According to ML-DFT-r2SCAN, orthorhombic Mg2SiGeP4 (Cmm2) has a highest longitudinal piezoelectric charge constant d of 2.6 pC/N.

At the ML-DFT-r2SCAN level, trigonal LaMgSbP2 (P3m1) shows a highest longitudinal piezoelectric charge constant d of 4.1 pC/N.

According to ML-r²SCAN+U and HSE06, orthorhombic Bi3WO7 (C222_1) has a highest longitudinal piezoelectric charge constant d of 2.6 pC/N.

According to ML-r²SCAN+rVV10 and r²SCAN, monoclinic ScGa5Te8 (C2) has a highest longitudinal piezoelectric charge constant d of 3.5 pC/N.